Values estimated by a neural network:

ML-HSE06 + SOC run on GaAs/Al₀.₀₆₂₅Ga₀.₉₃₇₅As₀.₅P₀.₅ on Zn₀.₄₃₇₅Cd₀.₅₆₂₅S(001) (remark: this method failed a lab check) finished: electron barrier from the first layer into the second = 0.28 eV